ML estimates for known or invented materials (not simulated directly)

Hf7H14C7N2 (space group P1, no. 1); ML-DFT-r2SCAN; average lattice thermal conductivity κ_L at 300 K without isotope scattering (Boltzmann transport equation, r2SCAN): 6.8 W/(m K)
Ca2YC2O6F3 (space group Pbcn, no. 60), F vacancy (V(F)); ML-r2SCAN with HSE06 band edges (remark: further charges may be stable); trap level E_t − E_v (+/0): 5.51 eV
AuCr4Hf9 (space group P63/mmc, no. 194); ML-DFT-r2SCAN; shear modulus μ: 52 GPa
WBi2O6 (space group P42/mnm, no. 136), at 300 K; ML-DFT-r2SCAN; lattice thermal conductivity κ_l in the absence of isotopic disorder: 2.05 W/(m K)
C2/m Sc2Si2O7(110) on P63/mmc InSe(0001); ML-r2SCAN+rVV10 with HSE06 band edges; valence band offset (Sc2Si2O7 relative to InSe): -2.74 eV
amorphous Zn52W21Si16Ge11 oxide; ML-r2SCAN+rVV10 (remark: a learned potential made the glass); elastic modulus (E): 63 GPa
perovskite KMgH3 (110)/cubic CeO2 (110) junction; ML-r2SCAN+rVV10 with HSE06 band edges; valence band offset (KMgH3 relative to CeO2): 1.30 eV
Pd6FeMn(102) surface (space group P4/mmm, no. 123); ML-DFT-r2SCAN; γ_surf: 1.74 J/m2